Estimates, from a fitted model

Each compound, then its ML-estimated elastic constant C44 [GPa]
CaTlAsBrF7, 10.6
Al4FeF15, 52
Au6Cu4Eu, 39.5
P-3m1 Sr5Ta2V2O15, 48.0
Os0.37Ru0.63, 222
Gd4CrAg2O10, 43.9
Er0.98La0.02Br3, 6.8
HoCu2O2C, 28.8
LuSiCo2B2, 108